Values estimated by a neural network for real and hypothetical materials.

[ML-DFT (r2SCAN)] K2Cr2NpS6 (C2/m): predicted E_g = 1.2 eV